A fitted model's guesses for known or invented materials

| crystal | symmetry | system | method | remark | result |
|---|---|---|---|---|---|
| Ti2GdAgO6 | Pmn2_1, No. 31 | - | ML-DFT (r2SCAN) | - | hole effective mass m_h* 4.7 m_0 |
| SrIn2O4 | P63 | - | ML-hybrid DFT (HSE06) | - | predicted band gap E_g 3.03 eV |
| Mg5NiO6 | C2/m | Li on Mg's site, in the growth that favours it most | ML-r2SCAN with HSE06 band edges | further charges may be stable | E_form (E_F at midgap) -0.63 eV |
| CH3O3AsSn | P2_1/c, No. 14 | - | ML-hybrid DFT (HSE06) | - | predicted band gap E_g 4.49 eV |
| Fe(110) on a KBr(001) (rock salt type) substrate | - | - | ML-r2SCAN+rVV10 | this method failed a lab check | work of separation 0.50 J/m^2 |
| Ta | Im-3m | dilute Cr solute | ML-DFT (r2SCAN) | - | solution energy relative to the elemental solute 0.47 eV |
| melt-quenched amorphous SiO2-MgO (32 mol% MgO, balance SiO2) | - | - | ML-r2SCAN+rVV10 | a learned potential made the glass | mass per unit volume 2.53 g/cm^3 |
| YTaO4 | C2/c | - | ML-DFT (r2SCAN) | - | hole effective mass m_h* 2.17 m_0 |
| HgCe2Te4 | I-4 | - | ML-evGW0 | - | predicted band gap E_g 1.19 eV |
| Zn7NaGe8As15Se | P1, No. 1 | As vacancy diffusion, ion charge: 1, path: the easiest | ML-r2SCAN on a learned potential's paths | - | migration barrier E_m 0.92 eV |
| Mo(111)/single-layer SnS | - | - | ML-r2SCAN+rVV10 | - | unrelaxed separation energy per unit area 3.86 J/m^2 |
| lutetium stannate | C2/m, No. 12 | - | an ML model of an optimally tuned hybrid with spin-orbit coupling | - | predicted band gap E_g 5.40 eV |
| amorphous Mg78Zr22 oxide | - | - | ML-r2SCAN+rVV10 | a learned potential made the glass | mass per unit volume 3.71 g/cm^3 |
| Ag3Sn(001) (Pmmn) on Rh2S3(100) (Pbcn) | - | - | ML-r2SCAN+rVV10 with HSE06 band edges | this method failed a lab check | Φ_Bn 0.54 eV |
| In0.0625Al0.8125Ga0.125As0.9375Sb0.0625/InAs heterojunction, coherently strained to (001)-oriented InP | - | - | ML-HSE06 + spin-orbit coupling | this method failed a lab check | barrier height for holes going from In0.0625Al0.8125Ga0.125As0.9375Sb0.0625 to InAs -0.36 eV |
| MnHfGa | Cmcm, No. 63 | - | ML-DFT (r2SCAN) | - | formation energy -0.36 eV/atom |
| Na2BrClO6 | R-3c, No. 167 | - | ML-DFT (r2SCAN) | - | low-frequency dielectric constant 5.61 |
| Ca4Be3SO4F12 | P1, No. 1 | - | ML-hybrid DFT (HSE06) | - | predicted band gap E_g 8.57 eV |
| Immm V3B4(110) on Pm-3m BaZrO3(110), fit 2 | - | - | ML-r2SCAN+rVV10 with HSE06 band edges | this method failed a lab check | Φ_Bn 0.71 eV |
| MgSrSi2As3N | C2, No. 5 | As vacancy | ML-hybrid DFT (HSE06) | further charges may be stable | (1+/0) charge transition level above the VBM 0.93 eV |
| CaPt3Ga2 | P6/mmm | - | ML-DFT (r2SCAN) | - | bulk modulus B_0 149 GPa |
| Fddd RuGa2(111) on I41/a SrMoO4(001) | - | - | ML-r2SCAN+rVV10 with HSE06 band edges | - | barrier height for holes going from RuGa2 to SrMoO4 4.71 eV |
| Ti3Sc9N13 | R3, No. 146 | - | ML-DFT (r2SCAN) | - | bulk modulus B_0 206 GPa |
| C9H5BrTe2 | P2_1, No. 4 | - | ML-r2SCAN+rVV10 | - | hole effective mass m_h* 2.92 m_0 |
| Pd2CoFe | P2_1, No. 4 | - | ML-r2SCAN, quasi-harmonic to first order | - | r²SCAN orientation-averaged coefficient of linear thermal expansion at 300 K 13.4 10⁻⁶/K |
| ZnBe3O4 | Cmmm | - | ML-DFT (r2SCAN) | - | r2SCAN-calculated ε_inf 3.37 |
| Pb3Cd/HfO2 stack | - | - | ML-DFT (r2SCAN) | a learned potential made the glass | unrelaxed interfacial separation energy per unit area 0.32 J/m^2 |
| Fe9LaCa6Ba2Se8O15 | I-42m, No. 121 | - | ML-r2SCAN+U | - | hole effective mass m_h* 1.63 m_0 |
| Tl(0001) on LiF(110) (rock salt structure) | - | - | ML-r2SCAN+rVV10 | this method failed a lab check | work of separation 0.33 J/m^2 |
| ordered Mg0.25Cd0.75O | P-43m, No. 215 | S incorporated on the O sublattice, in the growth that favours it most | ML-r2SCAN with HSE06 band edges | further charges may be stable | E_form (E_F at midgap) 0.78 eV |
| melt-quenched amorphous Ge0.65Ba0.22Hf0.13OxNy (N/(N+O) = 0.23) | - | - | ML-r2SCAN+rVV10 | a learned potential made the glass | mass per unit volume 5.42 g/cm^3 |
| ZrSr4O6 | R-3c, No. 167 | O vacancy diffusion, ion charge: -2, path: the easiest | ML-r2SCAN on a learned potential's paths | - | migration barrier E_m 0.66 eV |